Rough figures, taken from calculations and perturbed at random.

Here the upper bound on the migration barrier (within the (0 0 1) plane) for S migration by the interstitial mechanism in BeO (P63mc, wurtzite, charge +2) is given by approximate r2SCAN as about 0.75 eV.
Going by approximate r2SCAN (VASP, relaxed), the shift of the electron barrier for the Al dopant occupying Si site 2 in plane 1 of an amorphous Ti0.62Si0.38 contact to Si (3 Ti and 4 Si nearest neighbors, sample 2) should be about 0.2 eV.
Q: What is the approximate r2SCAN segregation energy (from the interior of In0.5Al0.5P) for Se in place of P at the interface of In0.5Al0.5P on In0.5Ga0.5P(001) (0.78×10¹⁴ per cm²)? A: -0.01 eV.
In this work, the electron barrier from the lower sheet into the upper for a MoSi2N4/BiTeCl heterobilayer at the approximate r2SCAN+rVV10 with HSE06 band edges level is 1.93 eV.
Approximate r2SCAN puts the free energy of segregation to grain boundaries for a solid solution of calcium in tantalum at a temperature of 900 K at about -1.1 eV.
Based on approximate r2SCAN, the upper bound on the migration barrier (within the (0 1 0) plane) for diffusion of interstitial Ta in monoclinic HZO (#7, ordered ferroelectric, 5+ charge state) (remark: The r2SCAN search in the smaller supercell gave a path whose top lies 0.3 eV above this path's highest saddle in that same cell; r2SCAN's barrier changed by -0.65 eV from the smaller supercell to the larger, so it may not be converged in the cell's size) is estimated at about 2.4 eV.
The electron barrier obtained with approximate r2SCAN+rVV10 with HSE06 band edges for the Cmcm TaB (001)/C2/c Lu2SiO5 (20-1) interface (remark: this method failed a lab check: a barrier's change between two metals on one substrate) is about 2.25 eV.
In this work, the shift of the electron barrier for the S-on-Si defect in atomic layer 1 (site 2, next to 4 Si atoms) of the Si/amorphous Ti0.33Si0.67 junction, sample 4 at the approximate r2SCAN (VASP, relaxed) level is about -0.25 eV.
We consider a pair made of a F-for-O substitution and a Hf-for-In substitution (F_O–Hf_In) in bixbyite indium oxide, for which the approximate HSE06 binding energy (positive if they attract) (Fermi level at the host's own trapped hole's level) is about -0.7 eV.
Property: metastable transition level above valence band (0/-1); system: a pair made of a F-for-O substitution and a N-on-O antisite defect (F_O–N_O) in orthorhombic disilicon dinitride oxide (#36); approximate r2SCAN value: about 4.2 eV.
We consider Mg_Al or Mg_Ga at the Al0.25Ga0.75N/GaN(0001) interface (2.85×10¹⁴ per cm²), for which the approximate HSE06 segregation energy (from the interior of Al0.25Ga0.75N) is about 0.0 eV.
The approximate r2SCAN+rVV10 with HSE06 band edges prediction for the hole barrier from the lower sheet into the upper of a BN/HfS3 heterobilayer (remark: this method failed a lab check: barrier for holes) is about 0.2 eV.
For the binding energy (positive if they attract) (Hf_Al(+1) + Mg_Al(-1) → Hf_Al–Mg_Al(0)) for a pair made of a Hf-for-Al substitution and a Mg-for-Al substitution (Hf_Al–Mg_Al) in θ-alumina, the approximate r2SCAN value is about 0.26 eV.
Method: approximate HSE06; property: transition level above valence band (0/-1); structure: a zinc divacancy (V_Zn–V_Zn) in monoclinic IGZO (#10, an ordered alloy) (remark: v_Zn–v_Zn(0) can rearrange into a lower defect; v_Zn–v_Zn can rearrange into a lower defect); value: 1.3 eV.
If you need the metastable transition level below conduction band (0/-1) for an aluminum–arsenic divacancy (V_Al–V_As) in B3 aluminum arsenide, approximate HSE06 gives about 1.13 eV.
